# Machine-learning estimates for real and hypothetical materials (not calculations)

ScSb3S6 (space group R-3m, rhombohedral), sulfur diffusion via vacancies, ion charge: -2, path: the easiest
functional: ML-r2SCAN+rVV10 on a learned potential's paths
migration barrier: 0.91 eV

Ca2CdTeSe2 (space group P1, triclinic), Se_i migration, path: the easiest
functional: ML-r2SCAN+rVV10 on a learned potential's paths
migration barrier: 0.46 eV

SePd2Ge2 (space group I4/mmm, tetragonal), selenium diffusion via vacancies, path: the easiest
functional: ML-r2SCAN on a learned potential's paths
migration barrier: 1.41 eV

Sr3Sn (space group Pnma), Sn migration by the vacancy mechanism, charge: 2, path: the easiest
functional: ML-r2SCAN on a learned potential's paths
migration barrier: 1.67 eV

GaO2 (space group Pnma), O migration by the vacancy mechanism, charge: -2, path: the easiest
functional: ML-HSE06 on a learned potential's paths
migration barrier: 0.82 eV

Mg3SnO (space group Pm-3m, cubic), Mg_i migration, ion charge: 2, path: the easiest
functional: ML-r2SCAN on a learned potential's paths
migration barrier: 0.20 eV

AlIn7Sb7P (space group I4/m, tetragonal), In_i migration, ion charge: 3, path: the easiest
functional: ML-HSE06 on a learned potential's paths
migration barrier: 0.53 eV

CaSe (space group Fm-3m), Ca migration by the interstitial mechanism, charge: 2, path: the easiest
functional: ML-r2SCAN+rVV10 on a learned potential's paths
migration barrier: 0.90 eV

Cd8S7Se (space group F-43m, cubic), cadmium diffusion via vacancies, ion charge: 2, path: the easiest
functional: ML-r2SCAN+rVV10 on a learned potential's paths
migration barrier: 0.95 eV

La2H4Se (space group R-3m, rhombohedral), hydrogen diffusion via vacancies, ion charge: 1, path: the easiest
functional: ML-r2SCAN on a learned potential's paths
migration barrier: 0.76 eV

Ge2V2O7 (space group Fdd2, orthorhombic), germanium diffusion via vacancies, ion charge: 2, path: the easiest
functional: ML-r2SCAN on a learned potential's paths
migration barrier: 1.55 eV

Au (space group I4/mmm, tetragonal), gold diffusion via vacancies, path: the easiest
functional: ML-r2SCAN on a learned potential's paths
migration barrier: 0.48 eV

InSe (space group R3m, rhombohedral), selenium diffusion via vacancies, ion charge: -2, path: the easiest
functional: ML-r2SCAN+rVV10 on a learned potential's paths
migration barrier: 1.07 eV

Cs3In2Sb3 (space group Cmcm, orthorhombic), Cs_i migration, ion charge: 2, path: the easiest
functional: ML-r2SCAN+rVV10 on a learned potential's paths
migration barrier: 0.27 eV

CaTiO3 (space group P2_12_12_1, orthorhombic), calcium diffusion via vacancies, ion charge: 2, path: the easiest
functional: ML-HSE06 on a learned potential's paths
migration barrier: 1.65 eV

SrGeN2 (space group Pna2_1, orthorhombic), strontium diffusion via vacancies, ion charge: 2, path: the easiest
functional: ML-HSE06 on a learned potential's paths
migration barrier: 0.99 eV

MgGeSb2 (space group I-42d, tetragonal), magnesium diffusion via vacancies, ion charge: 2, path: the easiest
functional: ML-HSE06 on a learned potential's paths
migration barrier: 0.74 eV

Ti3Ru2O11 (space group P-1, triclinic), Ti_i migration, ion charge: 1, path: the easiest
functional: ML-HSE06 on a learned potential's paths
migration barrier: 1.71 eV

HgCdTe2 (space group P-4m2, tetragonal), tellurium diffusion via vacancies, ion charge: -2, path: the easiest
functional: ML-r2SCAN+rVV10 on a learned potential's paths
migration barrier: 0.94 eV

Ni (space group Fm-3m, cubic), Ni_i migration, path: the easiest
functional: ML-r2SCAN on a learned potential's paths
migration barrier: 0.13 eV

YRuB4 (space group Pbam), Ru migration by the vacancy mechanism, path: the easiest
functional: ML-r2SCAN on a learned potential's paths
migration barrier: 3.98 eV

C2CoTm2O7 (space group P-42_1m, tetragonal), carbon diffusion via vacancies, ion charge: 2, path: the easiest
functional: ML-HSE06 on a learned potential's paths
migration barrier: 1.87 eV

MgZn7Se8 (space group F-43m, cubic), zinc diffusion via vacancies, ion charge: 2, path: the easiest
functional: ML-r2SCAN on a learned potential's paths
migration barrier: 1.17 eV

BiCuMnGeO6 (space group Pnma, orthorhombic), manganese diffusion via vacancies, ion charge: 3, path: the easiest
functional: ML-HSE06 on a learned potential's paths
migration barrier: 1.94 eV